Estimates, from a fitted model

# ML-estimated energy gap [eV]; ML-estimated volume modulus [gigapascals]; ML-estimated characteristic Debye temperature [K]; ML-estimated thermal conductivity [W/(m K)]; ML-estimated energy of formation [eV atom⁻¹]
SrCO2.5S0.5, 4.74 49.6 340 1.46 -2.30
Ca6Y4Ni3Ge6O27, 3.87 130 480 2.28 -2.75
LiAgSe, 1.22 49.7 230 1.02 -0.73
CsSn0.08Ge0.92Br3, 2.36 14.0 140 0.438 -1.29
Na2Cd3GeAs4, 0.87 41.7 210 1.39 -0.32
TiBe3O5, 4.23 156 880 8.3 -3.11
La0.3Y0.7H3, 2.32 75 480 3.95 -0.62
K0.1Na0.9AsSe2, 1.88 19.7 180 0.89 -0.61
Cs2KSbCl6, 3.19 15.4 160 0.417 -1.76
K0.85Cs0.15Br, 6.92 14.7 160 1.89 -2.04
As2Se2S, 1.90 17.0 190 1.30 -0.17
CuBi1.2In0.8O4, 1.76 93 310 2.39 -1.32
Mg2Zn9Cr2Te14, 1.33 44.0 200 1.92 -0.57
Sr3Se3O8F, 4.50 54 310 1.43 -2.22
ScAgSe2 (R-3m), 1.35 63 210 1.14 -1.24
CuSb12Se10S9, 1.09 29.4 190 0.96 -0.26